At the ML-r²SCAN+rVV10 level, the (001) surface plane of BeTiN₂ (space group No. 122) shows a surface energy per unit area of 2.45 J/m².